Predictions of a model fitted to DFT for known or invented materials (not calculations).

Compound; Space group; System; Theory; Remark; Result
amorphous Bi47Si45Hf8 oxide; -; -; ML-r2SCAN+rVV10; a learned potential made the glass; formation energy E_f -2.34 eV per atom
Y₉Mg₂₁AsIrRh₇; Cmcm, orthorhombic; -; ML-DFT (r2SCAN); -; bulk modulus K 65 GPa
Bi3ScTe6; R-3m; N on Te's site; ML-hybrid DFT (HSE06); further charges may be stable; transition level ε(0/-1) measured from the VBM 0.00 eV
La₃YAg₄ intermetallic; P4/mmm, tetragonal; -; ML-DFT (r2SCAN); -; predicted energy gap 0.00 eV
a-Al₀.₄₉La₀.₂₅Sc₀.₁₅Si₀.₁₁O₁.₅₅₅; -; -; ML-DFT (r2SCAN); a learned potential made the glass; energy of formation -3.37 eV per atom
GaAs₀.₇₅P₀.₂₅/Si₀.₁₂₅Ge₀.₈₇₅ heterojunction on GaAs(001); -; -; ML-HSE06 with spin–orbit coupling; this method failed a lab check; CBM of Si₀.₁₂₅Ge₀.₈₇₅ relative to GaAs₀.₇₅P₀.₂₅ -0.11 eV
Hg5SeS4; R3m; S on Hg's site; ML-r2SCAN+rVV10 with HSE06 band edges; further charges may be stable; transition level ε(0/-1) measured from the VBM 0.53 eV
Ba4Nd3Cu4O13; P31m; -; ML-DFT (r2SCAN); -; electronic contribution to the dielectric constant from r2SCAN 6.38
Pd(100)/single-layer SnSe; -; -; ML-r2SCAN+rVV10 with HSE06 band edges; this method failed a lab check; n-type Schottky barrier height 0.62 eV
Cd₃TeS₂; Fdd2, orthorhombic; bromine-for-tellurium substitution, at the allowed chemical potentials that minimize its formation energy; ML-r2SCAN+rVV10 with HSE06 band edges; further charges may be stable; defect formation energy with EF halfway between the VBM and CBM -0.28 eV
LaAgAu4; F-43m; -; ML-DFT (r2SCAN); -; ΔEf -0.49 eV per atom
a-Si₀.₄₁Y₀.₃₃Sc₀.₂₆OxNy (N/(N+O) = 0.21); -; -; an ML model of a learned potential; -; dens. 3.89 g/cc
BiAsO₃; Pcca, orthorhombic; (012) surface, from the bulk band edges; ML-hybrid DFT (HSE06); -; IP 6.23 eV
Nd₂O₂Te(101) (I4/mmm)/ZnSnF₆(011̄2) (R3̄); -; -; ML-r2SCAN+rVV10 with HSE06 band edges; 4f levels left out; VBM of Nd₂O₂Te relative to ZnSnF₆ 6.18 eV
Ti₅AlTl₂ intermetallic; I4/mcm, tetragonal; (001) surface; ML-RPBE; -; OH adsorption energy using the revised PBE functional of Hammer, Hansen and Nørskov -2.02 eV
Sr₂AlBiO₄F₂; P4̄m2, tetragonal; -; ML-DFT (r2SCAN); without LO-TO splitting; highest-frequency Γ mode without LO–TO splitting 726 cm-1
Fd-3m ZnGa2O4(110) on P6322 Ni3N(0001); -; -; ML-r2SCAN+rVV10; this method failed a lab check; work per unit area to separate the interface into two free surfaces 2.16 J m-2
ordered Mg₀.₂₅Zn₀.₇₅S; P4̄3m, cubic; -; an ML model of a calculation of effective masses (r2SCAN on HSE06's structure, without spin-orbit coupling); -; ⟨mh*⟩ 0.99 m_e
aluminum zinc boride Al₃Zn₃B₁₆; C2/m, monoclinic; -; ML-DFT (r2SCAN); -; ΔEf 0.03 eV per atom
AgRe2O6; Imma; -; ML-DFT (r2SCAN); -; G 102 GPa
Tl7Au; Immm; -; ML-r2SCAN+rVV10; -; bulk modulus K 35.9 GPa
indium aluminum phosphide InAl₂P₃; Cmc2₁, orthorhombic; temperature: 300; ML-r2SCAN+rVV10; -; κL (avg., isotopically pure, 300 K, r2SCAN-BTE) 28.7 W/m·K
Sr0.5Pb0.5Hf0.5Ge0.5O3/LaAl0.5Sc0.5O3 on Sr0.5Pb0.5TiO3(001); -; -; an ML model of a dielectric-dependent hybrid with spin–orbit coupling; this method failed a lab check; CBM of LaAl₀.₅Sc₀.₅O₃ relative to Sr₀.₅Pb₀.₅Hf₀.₅Ge₀.₅O₃ 1.42 eV
Hg₉O₂F₁₄; P3̄, trigonal; -; ML-DFT (r2SCAN); -; ΔEf -1.43 eV per atom